# A fitted model's guesses for materials that may not exist

We ran ML-r2SCAN on crystalline ScN on amorphous HfO2 with 4.5 O/nm² between them (remark: a learned potential made the glass; this method failed a lab check) and found that its effective work function is 4.29 eV.

We ran ML-r2SCAN on Y3Ni on top of a-ZrO2 (remark: a learned potential made the glass; this method failed a lab check) and found that its effective work function is 3.58 eV.

We ran ML-r2SCAN on largely disordered La on amorphous ZrO2 (remark: a learned potential made the glass; this method failed a lab check) and found that its effective work function is 3.56 eV.

When Mo3Nb on top of a-Al2O3 is calculated with ML-r2SCAN (remark: a learned potential made the glass; this method failed a lab check), the effective work function is 3.95 eV.

We ran ML-r2SCAN on crystalline Ru3W on top of a-HfSiO4 (remark: a learned potential made the glass; this method failed a lab check) and found that its effective work function is 4.63 eV.

When Mn3Sr on top of a-Al2O3 is calculated with ML-r2SCAN (remark: a learned potential made the glass; this method failed a lab check), the effective work function is 3.27 eV.

We ran ML-r2SCAN on crystalline Ti3Mg on top of a-Al2O3, interfacial oxygen 2 nm⁻² (remark: a learned potential made the glass; this method failed a lab check) and found that its effective work function is 3.51 eV.

When crystalline ZrAlC2 on top of a-ZrO2 is calculated with ML-r2SCAN (remark: a learned potential made the glass; this method failed a lab check), the effective work function is 3.66 eV.